# Learned estimates of DFT results for possibly hypothetical materials

[ML-r²SCAN+U] LiLu2MoO6 (P21/c) (remark: without LO-TO splitting): top optical phonon = 749 cm⁻¹